We used a machine-learned model to estimate what the named method would give for every value below; these are not calculations or measurements. Some random noise has been added.

For interstitial vanadium bound to a cluster of three C substituted next to a vacancy in diamond-cubic Ge (#227), the interstitial trapping energy (energy before capture minus energy after, neutral charge states throughout) at the surrogate DFT-HSE06 level of theory is 4.9 eV.
For reference, the surrogate DFT-HSE06 binding energy (separated minus paired, all defects neutral) for the nearest-neighbour pair of one chromium atom adsorbed on the sheet and one arsenic atom in place of a host Mo atom in single-layer MoSe2 is 3.9 eV.
For the dopant segregation energy (positive if the dopant prefers the semiconductor interior to every interface site) for the Ni_i defect at the interface between ScSi and SiGe (100) (remark: an idealized interface), the surrogate DFT-r2SCAN value is -2.4 eV.
According to surrogate DFT-HSE06, the complex binding energy (> 0 is attractive) for neutral defects for vanadium on Si's site next to interstitial Mo in diamond cubic Si (Fd-3m) equals about 1.7 eV.
We consider a substitutional indium atom at the interface between TaB2 (AlB2 type) and Si (111) (remark: an idealized interface), for which the surrogate DFT-r2SCAN segregation energy (dopant energy at the best interface site minus that inside the semiconductor) is -0.9 eV.
Note that the surrogate DFT-r2SCAN impurity-modified work of separation for Ni (111) in contact with ZnTiO3 (0001) (ilmenite structure) across an interface containing a sheet density of 1.4e15 boron atoms per cm² (remark: not checked against measurements) is 1.9 J/m2.
The surrogate DFT-HSE06 interstitial trapping energy for one niobium atom in an interstitial position bound to a single AlV defect in diamond-cubic Ge (Fd-3m) (remark: all defects neutral) is 2.27 eV.
For the C–B complex (Cᵢ–Bᵢ) in wurtzite beryllia (P6₃mc, No. 186), surrogate DFT-HSE06 gives the binding energy (isolated defects minus complex) for neutral defects as about 5.1 eV.
For a system consisting of the Bi2As2V complex in diamond-cubic Ge (Fd-3m), the surrogate DFT-HSE06 total complex binding energy (summed formation energies of the neutral constituents minus that of the neutral cluster) is 6.4 eV.
